Rough figures, taken from calculations and perturbed at random

At the approximate HSE06 level, the N_O-Cl_O complex in alpha-Al2O3 in R-3c (remark: the host may rearrange around Cl_O–N_O(-2); at or just beyond a band edge in HSE06) shows a transition level above valence band (0/-2) of 8.52 eV.
According to approximate HSE06, F on O's site next to N on O's site in monoclinic HfO2 in P21/c has a transition level above valence band (0/-1) of 5.82 eV.
At the approximate HSE06 level, the F_i-S_C complex in 4H-CSi in P63mc shows a transition level above valence band (+3/+1) of -0.27 eV.